Calculated results with some random noise added

approximate r²SCAN predicts that interstitial Cu (Cu_i) diffusion in zircon-type ZrSiO4 (q=+1) has an E_mig along [0 0 1] of 0.34 eV.
approximate r²SCAN gives Ag migration by the vacancy mechanism in Ni [Fm-3m] (fcc, on Ni's site, paired with a vacancy of Ni) a 3D migration barrier of 1.43 eV.
approximate r²SCAN predicts that S migration by the interstitial mechanism in CdTe [F-43m] (zinc-blende, charge 0) (remark: The final single points moved r2SCAN's barrier by +0.14 eV, so it depends on the k-points, or on which electronic state a run finds) has a 3D migration barrier of 0.21 eV.
approximate HSE gives diffusion of Ga-site Y via Ga vacancies in zinc-blende GaAs (q=-3) a 3D migration barrier of 2.8 eV.
approximate r²SCAN gives diffusion of Si-site Sn via Si vacancies in 4H-SiC (q=0, unpaired electrons: 2) a ΔEm for migration in the (0 0 1) plane of 5.41 eV.
approximate r²SCAN predicts that interstitial Zr (Zr_i) diffusion in garnet Y3Al5O12 (q=+2) (remark: At the highest saddle the closed shell isn't the lowest electronic state; If the spin changes on the way, to 2 unpaired electrons, the barrier in r2SCAN could be as low as 1.94 eV; If the spin changes on the way, to 2 unpaired electrons, the barrier in HSE06 could be as low as 2.12 eV) has a 3D migration barrier of 2.02 eV.
approximate r²SCAN predicts that interstitial N (N_i) diffusion in fluorite-type CaF2 (q=-1, unpaired electrons: 2) has a 3D migration barrier of 0.17 eV.
approximate HSE gives interstitial La (La_i) diffusion in polar orthorhombic HfO2 (q=+3) (remark: In r2SCAN a form with the displaced host atom further from the guest, or the host further rearranged, lies up to 0.3 eV below the lowest compact form; The r2SCAN search in 96 sites also met a path whose top is at only about 2.9 eV) an E_mig along [0 0 1] of 2.86 eV.